None of the values below was calculated or measured; each is a machine-learned estimate of what the named method would yield. Some random noise has been added.

For reference, the ML-estimated r²SCAN+rVV10 relaxed work of separation (cost per unit area of detaching the film, with the impurity on the more favourable face) for the Pt (001)/SrMoO₄ (112) boundary decorated with an amount of S equivalent to 0.62 ML (remark: this method failed a lab check: a work of adhesion's change between two substrates) is 0.3 J/m2.
We consider N at an interstitial site sitting between the Pt film and the Si (001) surface (remark: an idealized interface), for which the ML-estimated r²SCAN energy of segregation (dopant at the optimal interface site minus dopant in the semiconductor) is about -1.7 eV.
Property: work of separation; system: the Ba (110)/Ta₂C (011̄1) junction incorporating 7.9 atoms/nm² of Al (remark: this method has passed no lab check, and failed one on pairs that react); ML-estimated r²SCAN+rVV10 value: about 2.1 J/m2.
Question: For the Cr_{Be}–V_{Be} complex in bromellite (BeO), what is the pair binding energy (neutral pair from neutral constituents, positive if bound) in ML-estimated HSE? Answer: 7.86 eV.
The capture energy (drop in energy on adding one neutral interstitial to the neutral cluster) for the Zn_i defect bound to a single Be4V defect in Si-I, according to ML-estimated HSE, is 3.1 eV.
